Estimated by a model fitted to DFT

ML-predicted HSE06 run on monoclinic ZrO2 (P21/c), nearest-neighbor pair of substitutional tantalum on the zirconium sublattice and a molybdenum atom occupying a zirconium site finished: binding energy of the pair in charge state -1 = 0.14 eV
estimated HSE06 run on wurtzite GaN, P replacing a N atom paired with an O_i interstitial finished: binding energy when E_F lies at the valence band's top = 2.28 eV
surrogate HSE06 run on wurtzite AlN, Cd_Al-Zn_Al pair finished: binding energy (Fermi level at mid-gap) = -0.56 eV
surrogate r2SCAN run on silicon, vacancy-mediated Cd_Si (V_Si partner) in the +1 charge state finished: kinetic barrier to long-range diffusion = 1.4 eV
surrogate HSE06 run on HfZrO4 (Pc), Re_Hf-V_Zr pair, an ordered alloy finished: binding energy (positive if they attract) (Re_Hf(+3) + v_Zr(-2) → Re_Hf–v_Zr(+1)) = 1.42 eV
ML-estimated HSE06 run on rock-salt MgO, B_Mg-P_Mg complex finished: pair binding energy for a Fermi level at the valence band's top = 0.37 eV
estimated HSE06 run on α-Al2O3, Li on Al's site next to Li on Al's site finished: binding energy (positive if they attract) (Li_Al(-2) + Li_Al(-1) → Li_Al–Li_Al(-3)) = -0.28 eV
ML-estimated HSE06 run on diamond (C), Te on C's site next to Te on C's site finished: binding energy of the 0 complex = 0.91 eV
ML-estimated HSE06 run on bulk 2H-MoS2, Ni_i defect and Nb occupying one Mo site on neighbouring sites finished: association energy for Nb_Mo(-1) + Ni_i(+1) → Nb_Mo–Ni_i(0) = 0.54 eV
ML-estimated HSE06 run on diamond-cubic Ge (Fd-3m), complex of a F_Ge substitution and nickel at a germanium site finished: binding energy when E_F lies at the valence band's top = 1.74 eV
ML-predicted HSE06 run on rutile TiO2, Co interstitial carrying total charge +1 finished: diffusion barrier = 0.93 eV
surrogate HSE06 run on α-quartz SiO2, Y on Si's site next to interstitial Na (remark: shallow levels aren't counted) finished: thermodynamic charge transition level (+1/0) from the valence band = 1.23 eV
ML-estimated HSE06 run on monoclinic HfO2 (P21/c), Sc_Hf-Ta_Hf pair finished: charge-conserving binding energy for Sc_Hf(-1) + Ta_Hf(+1) → Sc_Hf–Ta_Hf(0) = 0.29 eV
ML-predicted HSE06 run on 4H-SiC, nearest-neighbor pair of an extra, interstitial Li atom and a Si atom occupying a C site finished: reaction energy gain for Si_C(0) + Li_i(+1) → Si_C–Li_i(+1) = 0.36 eV
ML-estimated HSE06 run on wurtzite ZnO, nearest-neighbor pair of zirconium in place of one zinc atom and substitutional nitrogen on the oxygen sublattice finished: binding energy for E_F pinned at the valence band's top = -1.34 eV
estimated r2SCAN run on In2O3, -1 state of the Ta_In-V_In pair, bixbyite finished: diffusion barrier = 3.19 eV
surrogate r2SCAN run on Y2O3, Hf_Y with a neighbouring V_Y in the -2 charge state, bixbyite finished: kinetic barrier to long-range diffusion = 3.18 eV
estimated HSE06 run on InGaZnO4 (P2/m), complex of Al substituting for In and Mg on the In site, an ordered alloy finished: binding energy of the pair in charge state -1 = 0 eV
ML-estimated r2SCAN run on rhombohedral LiTaO3, interstitial Ar atoms [0] finished: energy barrier for diffusion (excluding formation) = 0.94 eV
estimated HSE06 run on cubic BN, Be_B substitution paired with substitutional Ga on the B sublattice (remark: shallow levels aren't counted) finished: 0/-1 transition level relative to the CBM (downward) = 5.36 eV
ML-HSE06 run on cubic BAs, Cu_B substitutional defect directly beside substitutional N on the As site finished: binding energy (Fermi level at mid-gap) = 1.26 eV
ML-r2SCAN run on GaSb (F-43m), Ta(i) in charge state +3, zinc-blende finished: migration energy = 1.63 eV
surrogate HSE06 run on CdTe (F-43m), 0 state of interstitial Zr, zinc-blende finished: migration energy = 0.97 eV
ML-HSE06 run on rutile GeO2 (P42/mnm), complex of Mn replacing a Ge atom and a F atom at an interstitial site finished: binding energy in the neutral charge state = 1.2 eV
surrogate HSE06 run on zinc-blende ZnSe, vacant Se site and K at a site normally held by Zn on neighbouring sites finished: binding energy (positive if they attract) (Fermi level at the valence band's top) = 1.64 eV
estimated HSE06 run on zinc-blende ZnTe, vacancy of Te next to interstitial Na finished: stabilization energy of the pair in v_Te(0) + Na_i(+1) → v_Te–Na_i(+1) = 0.47 eV
ML-predicted HSE06 run on hexagonal La2O3, Ca on La's site next to interstitial H finished: reaction energy gain for Ca_La(0) + H_i(+1) → Ca_La–H_i(+1) = 0.38 eV
ML-estimated HSE06 run on β-Si3N4, Sn_Si-Zr_Si complex finished: complex binding energy for total charge 0 = -0.09 eV